Properties predicted by machine learning for known or invented materials (not calculations):

Q: What does ML-r²SCAN+rVV10 give for amorphous Ge7Sb3Te90 (remark: a learned potential made the glass)?
A: The elastic modulus (E) is 19.3 GPa.

Q: What does ML-r²SCAN+rVV10 give for single-layer GaTe contacted by Ti$_{2}$CCl$_{2}$?
A: The unrelaxed work of separation W$_{sep}$ is 0.21 J/m2.

Q: What does ML-r²SCAN+rVV10 give for amorphous Ge–As–Sb–Te (45 at.% Ge, 13 at.% As, 15 at.% Sb and 27 at.% Te) (remark: a learned potential made the glass)?
A: The elastic modulus (E) is 37.4 GPa.

Q: What does ML-r²SCAN+rVV10 with HSE06 band edges give for single-layer MoTe$_{2}$ contacted by VTe$_{2}$ (remark: this method failed a lab check)?
A: The electron injection barrier is 1.02 eV.

Q: What does ML-r²SCAN give for a neutral Ag-site vacancy in Cs$_{2}$AgAs (#63) (under silver-rich conditions)?
A: The defect formation energy is 1.21 eV.

Q: What does ML-r²SCAN give for HoMg6N2OF7 (Pc) (temperature: 300)?
A: The isotopically pure average lattice thermal conductivity at room temperature (r2SCAN, BTE) is 4.4 W/(m K).

Q: What does ML-r²SCAN with HSE06 band edges give for Nb$_{6}$C$_{5}$ in contact with AlGaAs$_{2}$(110) (remark: this method failed a lab check)?
A: The electron injection barrier is 0.69 eV.

Q: What does ML-r²SCAN+rVV10 give for amorphous Ba-La-Hf-O-N (cation ratio Ba:La:Hf = 35:35:30, N/(N+O) = 0.73) (remark: a learned potential made the glass)?
A: The elastic modulus (E) is 56 GPa.